Approximate values from a learned model for materials that may not exist:

PdTi35N36 (space group P4/mmm), (110) surface by ML-r2SCAN meta-GGA → vacuum work function 3.10 eV
Be in Cu at 850 K by ML-r2SCAN meta-GGA → Gibbs free energy of grain boundary segregation -0.40 eV
RhSn$_3$GaZn$_9$Al$_2$ (space group P$\bar{6}$, No. 174), (10$\bar{1}$0) face by ML-r2SCAN+rVV10 → vacuum work function 4.35 eV
double-layer BaAsSe$_3$ by ML-r2SCAN+rVV10 (remark: this method failed a lab check) → work of separation 0.283 J/m²
Zn$_4$Rb$_9$K$_3$S$_{12}$ (space group P$\bar{4}$2$_1$m, No. 113) by ML-r2SCAN+rVV10 (remark: without LO-TO splitting) → highest-frequency Γ mode without LO–TO splitting 403 cm⁻¹
monoclinic NbTbO$_4$ by ML-HSE06 hybrid DFT (remark: 4f levels left out) → predicted bandgap 5.27 eV
RhTe$_2$–ML GaSe interface by ML-r2SCAN+rVV10 → unrelaxed W$_{sep}$ 0.26 J/m²
a-Ti-Y-Mg-O (cation ratio Ti:Y:Mg = 66:25:9) by ML-r2SCAN with HSE06's shift (remark: a learned potential made the glass; this method failed a lab check) → predicted band gap energy by the Tauc method 4.24 eV
amorphous Al72La25Si3 oxide by ML-HSE06 hybrid DFT (remark: a learned potential made the glass) → predicted E$_g$ including tail states 5.30 eV
Ru(10$\bar{1}$0)–ML MoSSe (Se side down) interface by ML-r2SCAN+rVV10 → unrelaxed W$_{sep}$ 1.50 J/m²
Sb(0001)–cuprite-structured Cu$_2$O(111) interface by ML-r2SCAN+rVV10 with HSE06 band edges → n-type Schottky barrier height 1.01 eV
In$_{0.6875}$Al$_{0.1875}$Ga$_{0.125}$As/Al$_{0.1875}$Ga$_{0.8125}$As$_{0.5625}$Sb$_{0.4375}$ heterojunction, strained to InP (001) by ML-HSE06+SOC (remark: this method failed a lab check) → valence band discontinuity ΔE$_v$ (positive if higher in In$_{0.6875}$Al$_{0.1875}$Ga$_{0.125}$As) -0.34 eV
Rh(100)–ML ZrSe$_3$ interface by ML-r2SCAN+rVV10 with HSE06 band edges (remark: this method failed a lab check) → n-type Schottky barrier height 0.20 eV
Mg$_2$SrSi$_2$GeO$_9$ (space group Pmn2$_1$, No. 31), (010) face, from the bulk band edges by ML-r2SCAN meta-GGA → E$_{vac}$ − E$_{VBM}$ 7.03 eV
Re(10$\bar{1}$0)–ML BiOBr interface by ML-r2SCAN+rVV10 → unrelaxed W$_{sep}$ 0.64 J/m²
SnBa$_3$S$_4$ (space group I$\bar{4}$3m, No. 217), Cl substitutional on S (ClS) by an ML model of the study of a defect (r2SCAN, against HSE06's band edges, with one trapped carrier's self-interaction removed) (remark: further charges may be stable) → formation energy of the defect with the Fermi level at mid-gap, under growth conditions that favour it 0.42 eV
Pr$_4$As$_3$Cl (space group P$\bar{1}$, No. 2) by ML-r2SCAN+rVV10 → ΔH$_f$ -1.86 eV atom⁻¹
Tb2NiRh2 (space group Cmce) by ML-r2SCAN meta-GGA (remark: 4f levels left out) → predicted bandgap 0.00 eV
CdS0.375Se0.5625Te0.0625/Hg0.4375Mg0.5625Se on InP(001) by ML-HSE06+SOC (remark: this method failed a lab check) → conduction band discontinuity ΔE$_c$ (positive if higher in Hg$_{0.4375}$Mg$_{0.5625}$Se) 0.01 eV
Ba$_5$Si$_2$Sb (space group I4/mcm, No. 140) by ML-r2SCAN meta-GGA → ΔH$_f$ -0.74 eV atom⁻¹
ZrSiS–ML GaTe interface by ML-r2SCAN+rVV10 with HSE06 band edges (remark: this method failed a lab check) → n-type Schottky barrier height 1.21 eV
RhSbS (space group Pca21) by ML-r2SCAN meta-GGA → predicted bandgap 1.05 eV
C$_{14}$H$_{10}$BrMnN$_2$O$_3$Se (space group P$\bar{1}$, No. 2) by ML-r2SCAN+rVV10 → electron effective mass m* 9.4 m_e
AuSn(10$\bar{1}$1)/AgSbF$_6$(100) stack by ML-r2SCAN+rVV10 with HSE06 band edges (remark: this method failed a lab check) → n-type Schottky barrier height 0.68 eV